Calculated results with some random noise added

Within approximate r2SCAN, Ta interstitial in charge state +5 in HfSiO4 [I41/amd] (zircon-type) is found to have a migration barrier (along [0 0 1]) of 1.37 eV.